Estimated by a model fitted to DFT

compound; symmetry; case; functional; result
bixbyite Y2O3; -; Be_Y-Y_O complex; estimated HSE06; binding energy (positive if they attract) (Be_Y(-1) + Y_O(0) → Be_Y–Y_O(-1)) 2.26 eV
rutile SnO2; -; complex of I at a site normally held by O and interstitial Ni at nearest-neighbour separation; surrogate HSE06; neutral-state association energy 0.32 eV
m-HfO2; -; substitutional phosphorus on the hafnium sublattice paired with yttrium at a hafnium site; ML-HSE06; binding energy with the Fermi level at mid-gap 0.61 eV
alpha-GaN; -; yttrium atom occupying a gallium site beside tantalum replacing a gallium atom; ML-predicted HSE06; binding energy of the +1 complex 0.24 eV
diamond; -; substitutional N on the C site directly beside Si occupying one C site; surrogate HSE06; energy lowering upon pairing, N_C(+1) + Si_C(0) → N_C–Si_C(+1) 1.14 eV
theta-Al2O3; -; In on Al's site next to Y on Al's site; surrogate HSE06; charge-neutral pair binding energy 0 eV
zinc-blende SiGe; -; Be_Ge-F_i complex, an ordered alloy; ML-HSE06; stabilization energy of the pair in Be_Ge(-2) + F_i(+1) → Be_Ge–F_i(-1) 1.48 eV
zinc-blende GaSb; F-43m; substitutional Ta on the Ga sublattice next to a V_Ga vacancy; surrogate HSE06; stabilization energy of the pair in Ta_Ga(0) + v_Ga(-3) → Ta_Ga–v_Ga(-3) 0.07 eV
Hf0.5Zr0.5O2 in hafnia's polar orthorhombic form, with Hf and Zr in alternate (001) planes; -; Cu at an interstitial site adjacent to C occupying one O site; ML-HSE06; complex binding energy for total charge -1 1.37 eV
diamond-cubic Ge; Fd-3m; Sb occupying one Ge site and the Na interstitial side by side; ML-estimated HSE06; binding energy (positive if they attract) (between neutral defects) -0.03 eV
diamond cubic Si; Fd-3m; first-neighbour pair formed by substitutional Sb on the Si site and Be substituting for Si; estimated HSE06; binding energy, neutral complex from neutral partners 2.28 eV
fluorite CaF2; -; In_Ca-Na_i pair; estimated HSE06; complex binding energy for total charge 0 0.93 eV
rutile GeO2; P42/mnm; C_O substitution paired with a hydrogen atom at an interstitial site; ML-estimated HSE06; binding energy in the neutral charge state 2.81 eV
4H-carborundum; -; defect pair of a germanium dopant on a carbon site and a vanadium dopant on a silicon site; ML-estimated HSE; binding energy of the complex (Ge_{C}^{0} + vanadium_{Si}^{1+} ⇌ (Ge_{C}–vanadium_{Si})^{1+}, positive if bound) 0.78 eV
c-BN; -; niobium in place of one boron atom next to interstitial copper; ML-HSE06; binding energy (positive if they attract) (Fermi level at the conduction band's bottom) 2.01 eV
crystalline InGaZnO4, with Ga and Zn ordered in rows; -; Ca on the Ga sublattice next to one Y atom in place of a host In atom; surrogate HSE06; binding energy associated with Ca_Ga(+1) + Y_In(0) → Ca_Ga–Y_In(+1) 0.14 eV